Q: What does ML-r2SCAN+rVV10 give for a (1 0 0)-oriented surface of ordered Mg0.2Hg0.8S (I-4m2, tetragonal) (from the bulk band edges)?
A: The IP is 5.85 eV.

Task: estimate the ML-r2SCAN+rVV10 result for a (1 0 2)-oriented surface of TlGaSe2 (P-4m2, tetragonal) (from the bulk band edges).
Answer: IP 5.08 eV